Neural-network predictions for possibly hypothetical materials (not calculations)

| formula | space group | functional | remark | predicted offset of the absorption onset above the band gap [eV] |
|---|---|---|---|---|
| CrCoMoO6 | P-31c | ML-r²SCAN+U shifted to the HSE06 gap | - | 0.151 |
| K4ZnCd3As2P2 | P4_1 | ML-r²SCAN+rVV10 shifted to the HSE06 gap | - | 0.119 |
| Rb3Zn(NO3)Cl4 | Pnma | ML-r²SCAN shifted to the HSE06 gap | - | 0.113 |
| Ag3Ge5P6 | I-43m | ML-r²SCAN shifted to the HSE06 gap | - | 0.280 |
| FrErNp6Br18 | P-31c | ML-r²SCAN+rVV10 shifted to the HSE06 gap | 4f levels left out | 0.055 |
| Mg3AlP3 | Pnma | ML-r²SCAN shifted to the HSE06 gap | - | 0.798 |
| Mg2CrNb2S8 | C2/c | ML-r²SCAN+U shifted to the HSE06 gap | - | 0.125 |
| Li2ZnGeO4 | C2/m | ML-r²SCAN+rVV10 shifted to the HSE06 gap | - | 0.394 |
| CePO3 | P2_1/m | ML-r²SCAN+U shifted to the HSE06 gap | - | 0.072 |
| C7H6Zn2S | P2_1/m | ML-r²SCAN+rVV10 shifted to the HSE06 gap | - | 0.197 |
| Cs3IBr2 | P-3m1 | ML-r²SCAN+rVV10 shifted to the HSE06 gap | - | 0.087 |
| Ag5AlF8 | Fd-3m | ML-r²SCAN shifted to the HSE06 gap | - | 0.767 |
| K2CdP2O7 | Pnma | ML-r²SCAN shifted to the HSE06 gap | - | 0.947 |
| In2NpI4Cl2 | C2/m | ML-r²SCAN+rVV10 shifted to the HSE06 gap | - | 0.198 |
| RuBiTe | P21/c | ML-r²SCAN shifted to the HSE06 gap | - | 0.281 |
| Al2InGaF12 | R-3 | ML-r²SCAN shifted to the HSE06 gap | - | 0.252 |